Estimates, from a fitted model

Columns: ML-estimated band gap [electronvolts]; ML-estimated volume modulus [GPa]
ErLiTe2, 1.86, 35.0
Er0.8Pr0.2ScO3, 5.72, 182
Al3Cd6Sb3Se5S, 1.52, 51
Rb2P2PdSe6, 1.68, 15.5
VS4I2, 1.24, 13.8
Ag1.73Na0.27Ga2SeS3, 2.43, 54
Fe0.999Mn0.111Se, 0.79, 36.0
DyK0.94Na0.06Se2, 3.05, 39.4